Wherever a method is named below, the value is a machine-learned estimate of what it would give, not a calculation or measurement. Some random noise has been added.

Using surrogate r2SCAN, we find that the relaxed work of separation (cost per unit area of detaching the film, with the impurity on the more favourable face) for the interface between Na(110) and SnO(001) (litharge structure) containing 7.8e14 atoms/cm² of Cl (remark: not checked against measurements) is 0.2 J/m².
For a system consisting of Ir(111) bonded to B-ended TiB2(0001) (aluminium diboride structure) with an amount of Ti equivalent to 1/4 ML in between (remark: not checked against measurements), the surrogate r2SCAN work of separation (relaxed separated slabs minus the joined interface, per unit area, with the impurity on its preferred side) is 3.2 J/m2.
The surrogate r2SCAN+rVV10 result for the interfacial work of separation (both surfaces relaxed, impurity retained by the one that binds it more strongly) of Ag(001) on fluorite-type CaF2(111) with 5.6e14 atoms/cm² of Cl between them (remark: this method failed a lab check: a work of adhesion's change between two substrates) is 0.4 J/m2.
The value we adopt for the surrogate r2SCAN+rVV10 interfacial work of separation of the Bi(0001)/ruthenium diboride-type RuB2(110) boundary decorated with 6.8 atoms of O per square nanometre (remark: this method has passed no lab check, and failed one on pairs that react) is 0.81 J/m².
Going by surrogate r2SCAN, the relaxed work of separation (impurity left on the energetically preferred surface) for the TiN(001)/CaF2(110) (fluorite structure) interface with 0.61 ML of B (remark: not checked against measurements) should be 0.77 J/m².
[surrogate r2SCAN+rVV10] The relaxed separation work for a layer of In(101) on a substrate of orthorhombic perovskite-type LaGaO3(120) with 7.4 S atoms per square nanometre sandwiched between them (remark: this method failed a lab check: a work of adhesion's change between two substrates) is 0.8 J/m².
Turning to Al(111) on C49-type HfSi2(111) with N at a dose of 7.0e14 cm^-2 between them (remark: not checked against measurements), the surrogate r2SCAN work of separation (relaxed, with the impurity staying on whichever surface gives the lower energy) amounts to 1.07 J/m².
For the work of separation (relaxed, with the impurity staying on whichever surface gives the lower energy) of a layer of Bi(0001) on a substrate of ZrO2(001) (baddeleyite structure) with a sheet density of 3.7e14 S atoms per cm² sandwiched between them (remark: this method failed a lab check: a work of adhesion's change between two substrates), surrogate r2SCAN+rVV10 yields about 0.4 J/m2.
The surrogate r2SCAN functional places the relaxed work of adhesion for W(110) on quartz-type SiO2(0001) with 0.91 ML of Al where the two meet (remark: not checked against measurements) at 0.11 J/m2.
The surrogate r2SCAN+rVV10 value of the work of separation for Sr(111) in contact with W2B(101) (CuAl2 structure) across an interface containing Al impurities at 2.5e14 cm⁻² (remark: this method has passed no lab check, and failed one on pairs that react) is 2.24 J/m².
For Co(0001) on WSi2(001) (molybdenum disilicide structure) with 13.0 H atoms per square nanometre where the two meet (remark: not checked against measurements), the separation energy per unit area (after relaxation, impurity kept on the side that minimizes the energy) at the surrogate r2SCAN level of theory is 2.36 J/m².
For the relaxed interfacial work of separation for W(110) bonded to ZnO(10-10) (wurtzite structure) with 12.9 atoms/nm² of N in between (remark: this method failed a lab check: a work of adhesion's change between two substrates), the surrogate r2SCAN+rVV10 value is 1.3 J/m2.
We report the surrogate r2SCAN relaxed adhesion energy (work per area to split the interface, minimized over which surface keeps the impurity) for Pb(001) on NiSi(111) (MnP structure) with an amount of Cl equivalent to 1.56 ML where the two meet (remark: not checked against measurements) as about 0.8 J/m2.
